I41/amd ZrSiO4(110) on Pbca ZnSb(010) / ML-r²SCAN+rVV10 / interface dipole: -0.01 eV
HfNi2Cu (space group Pmmn) / ML-r2SCAN meta-GGA / compressional wave velocity: 4.82 km/s